Estimates for ideal, clean interfaces

ML-predicted r2SCAN+rVV10 predicts that tetragonal Nb5Si3(110) on cubic LaBi(100) has a work of separation (WoS) of 1.95 J m-2.
ML-predicted r2SCAN+rVV10 gives tetragonal ZrSiO4(100) on monoclinic Ag2SiS3(10-1) a work of separation (WoS) of 0.33 J m-2.
ML-predicted r2SCAN+rVV10 predicts that Pnnm CrB4(001) on Fm-3m Ir(111) has a work of separation (WoS) of 5.13 J m-2.
ML-predicted r2SCAN+rVV10 gives P-6m2 MoC(10-10) on Imma MgB7(010) (remark: this method failed a lab check: work of separation) a work of separation (WoS) of 2.87 J m-2.
ML-predicted r2SCAN+rVV10 gives Fddd Ag2SO4(001) on P63/mmc LiO(10-10) a work of separation (WoS) of 0.47 J m-2.
ML-predicted r2SCAN+rVV10 gives I4/mmm Y2BiO2(101) on Fd-3m Si(111) (remark: this method failed a lab check: work of separation) a work of separation (WoS) of 2.03 J m-2.
ML-predicted r2SCAN+rVV10 gives hexagonal NbAu2(11-20) on hexagonal RhTe(10-10) a work of separation (WoS) of 2.22 J m-2.
ML-predicted r2SCAN+rVV10 predicts that cubic PrPt2(100) on cubic ZrB12(100) has a work of separation (WoS) of 3.84 J m-2.
ML-predicted r2SCAN+rVV10 gives orthorhombic TaNi3(010) on hexagonal Ru(0001) a work of separation (WoS) of 5.01 J m-2.
ML-predicted r2SCAN+rVV10 predicts that tetragonal NbIr(110) on cubic Al(100) has a work of separation (WoS) of 5.06 J m-2.
ML-predicted r2SCAN+rVV10 predicts that the CaO(001)–CuPd(110) interface (remark: this method failed a lab check: a work of adhesion's change between two substrates) has an interfacial cleavage energy of 1.11 J m-2.
ML-predicted r2SCAN+rVV10 predicts that hexagonal Pt2Si3(0001) on cubic ZrRu(100) has a work of separation (WoS) of 4.94 J m-2.
ML-predicted r2SCAN+rVV10 predicts that orthorhombic Cr3C(011) on hexagonal AlN(10-10) (remark: this method failed a lab check: work of separation) has a work of separation (WoS) of 3.34 J m-2.
ML-predicted r2SCAN+rVV10 predicts that tetragonal MnGa(001) on tetragonal FeNi(101) has a work of separation (WoS) of 4.08 J m-2.
ML-predicted r2SCAN+rVV10 gives tetragonal Mo2N(100) on tetragonal PbClF(001) (remark: this method failed a lab check: work of separation) a work of separation (WoS) of 0.77 J m-2.
ML-predicted r2SCAN+rVV10 gives hexagonal ScB2(11-20) on cubic YB12(100) a work of separation (WoS) of 4.54 J m-2.
ML-predicted r2SCAN+rVV10 gives cubic HfIr3(100) on hexagonal Nb4AlC3(0001) a work of separation (WoS) of 6.48 J m-2.
ML-predicted r2SCAN+rVV10 predicts that P63/mcm Zr5Al3C(0001) on P63/mmc WS2(0001) (remark: this method failed a lab check: work of separation) has a work of separation (WoS) of 1.19 J m-2.
ML-predicted r2SCAN+rVV10 gives I4/mcm Hf2Ge(112) on Fm-3m Ir(111) a work of separation (WoS) of 4.85 J m-2.
ML-predicted r2SCAN+rVV10 gives orthorhombic NbB(001) on cubic Na2Te(110) (remark: this method failed a lab check: work of separation) a work of separation (WoS) of 0.99 J m-2.
ML-predicted r2SCAN+rVV10 gives cubic ScAl3(100) on orthorhombic LaLuO3(001) (remark: this method failed a lab check: work of separation) a work of separation (WoS) of 1.71 J m-2.
ML-predicted r2SCAN+rVV10 predicts that the CoSi2(111)–Pt(001) interface (remark: this method has passed no lab check, and failed one on pairs that react) has an interfacial cleavage energy of 4.58 J m-2.
ML-predicted r2SCAN+rVV10 gives cubic Cu(111) on orthorhombic RuB2(100) a work of separation (WoS) of 3.32 J m-2.
ML-predicted r2SCAN+rVV10 gives orthorhombic Cr3C(010) on orthorhombic RbO(011) (remark: this method failed a lab check: work of separation) a work of separation (WoS) of 0.64 J m-2.